Surrogate-model predictions

Formula	Method	Remark	Result
TaN (10-10) (P-6m2)/fcc Pd (100)	surrogate r2SCAN+rVV10	-	interface separation energy 2.58 J/m2
orthorhombic Mo2C (101)/hexagonal Pt2B (10-10)	surrogate r2SCAN+rVV10	-	interface separation energy 4.08 J/m2
Fm-3m Pb(110) on Cmc21 BaZnF4(010)	surrogate r2SCAN+rVV10	this method failed a lab check: work of separation	interface separation energy 0.27 J/m2
trigonal Ni2In3 (01-11)/hexagonal CdS (11-20)	surrogate r2SCAN+rVV10	this method failed a lab check: work of separation	interface separation energy 0.9 J/m2
anti-ThCr2Si2-type Gd2BiO2 (001)/orthorhombic YGe3 (010)	surrogate r2SCAN+rVV10	-	interface separation energy 2.64 J/m2
bcc Nb (100)/cubic V3Ge (100)	surrogate r2SCAN+rVV10	-	interface separation energy 4.61 J/m2
L10 MnPt (001)/scheelite-type SrZnF4 (001)	surrogate r2SCAN+rVV10	this method failed a lab check: work of separation	interface separation energy 1.22 J/m2
zircon-type TbPO4 (110)/4H SiC (10-10)	surrogate r2SCAN+rVV10	-	interface separation energy 1.52 J/m2
Ba (110)/NaCl (001)	surrogate r2SCAN+rVV10	this method failed a lab check: a work of adhesion's change between two substrates	work of interfacial separation per unit area 0.27 J/m2
Fd-3m ZrW2(110) on F-43m AlSb(110)	surrogate r2SCAN+rVV10	this method failed a lab check: work of separation	interface separation energy 2.91 J/m2
cubic SrHg (111)/hexagonal perovskite Ba5Ta4O15 (0001)	surrogate r2SCAN+rVV10	this method failed a lab check: work of separation	interface separation energy 1.47 J/m2
D88 Ti5Si3 (0001)/rhombohedral CaUO4 (01-12)	surrogate r2SCAN+rVV10	this method failed a lab check: work of separation	interface separation energy 2.65 J/m2
W (110)/CaMoO4 (001)	surrogate r2SCAN+rVV10	this method failed a lab check: a work of adhesion's change between two substrates	work of interfacial separation per unit area 1.63 J/m2
fcc Pt (100)/cubic GaAs (111)B	surrogate r2SCAN+rVV10	this method failed a lab check: work of separation	interface separation energy 3.12 J/m2
hexagonal BaAgP (11-20)/rhombohedral LiCoO2 (0001)	surrogate r2SCAN+rVV10	-	interface separation energy 1.25 J/m2
cubic ScNiBi (110)/orthorhombic LaYO3 (001)	surrogate r2SCAN+rVV10	-	interface separation energy 2.03 J/m2